README: all listed values are machine-learned estimates of what the stated method would give and should not be cited as calculations or measurements. Some random noise has been added.

ML-r2SCAN segregation energy per dopant atom for an interstitial Cl atom at the junction of Ni2Si and Ge(110) (remark: an idealized interface): -2.55 eV.
The ML-r2SCAN+rVV10 functional places the relaxed work of separation (impurity left on the energetically preferred surface) for the Rh(001)/AlF3(10-10) (rhombohedral trifluoride structure) stack with 1/2 ML of N between the layers (remark: this method failed a lab check: a work of adhesion's change between two substrates) at 0.4 J/m².
For Ni(111) deposited over C at 12.0 atoms per nm² on Ta-ended TaN(0001) (tungsten carbide structure) (remark: not checked against measurements), we find the ML-r2SCAN relaxed film-substrate work of separation to be 5.3 J/m².
Going by ML-HSE06, the neutral-pair binding energy (positive when the pair is more stable than its separate neutral parts) for a complex of Bi occupying one Ge site and an extra Au atom between lattice sites at nearest-neighbour separation in SiGe, ordered as zinc blende (the real alloy is random) should be about 0.76 eV.
With exchange and correlation described by ML-r2SCAN+rVV10, the interfacial work of separation (both surfaces relaxed, impurity retained by the one that binds it more strongly) for CuAu(101) deposited over 8.9 N atoms per square nanometre on V2C(110) (ζ-Fe2N structure) (remark: this method has passed no lab check, and failed one on pairs that react) is about 1.8 J/m2.
The table lists the ML-r2SCAN segregation energy (negative when the best interface site is more stable than a site inside the semiconductor) for an interface between TiAl and SiGe(110) containing Pt at an interstitial site (remark: an idealized interface) as -2.59 eV.
In this work, the incremental binding energy (separate cluster and interstitial minus the combined complex, all neutral) for one W atom in an interstitial position attached to the vacancy-dopant cluster Te3V in silicon at the ML-HSE06 level is 1.22 eV.
The impurity-modified work of separation that ML-r2SCAN assigns to the Sb(0001)/LaGaO3(120) (orthorhombic perovskite structure) stack with an amount of F equivalent to 0.80 ML between the layers (remark: not checked against measurements) is about 0.8 J/m².
Within the ML-HSE06 approximation, the binding energy (neutral pair relative to its separate neutral parts, positive if bound) for the first-neighbour pair formed by Te at a site normally held by Sb and the C_Sb substitutional defect in GaSb (F-43m) takes the value 1.3 eV.
The ML-r2SCAN result for the bulk-to-interface segregation energy of the Mo/Si(111) interface with one B atom in an interstitial position (remark: an idealized interface) is -4.2 eV.
In ML-r2SCAN, the minimum segregation energy (interface minus semiconductor interior, at the most favourable site) associated with an interstitial Zr atom sitting between the amorphous Al2O3 film and the Si(001) surface (remark: an idealized interface; a learned potential made the glass) is -1.9 eV.
Within ML-HSE06, the binding energy (neutral pair relative to its separate neutral parts, positive if bound) for an interstitial Cl atom and C on the B sublattice on neighbouring sites in bulk hexagonal BN comes to 4.09 eV.
